Predictions of a model fitted to DFT for real and hypothetical materials.

When Sr3CaTe2S2 (space group P21, #4) is calculated with ML-r²SCAN, the average longitudinal optical (LO) phonon energy is 27.7 meV.
We ran ML-r²SCAN on Li4Pu4Ag4S3O9 (space group Pnma, #62) and found that its average longitudinal optical (LO) phonon energy is 42.4 meV.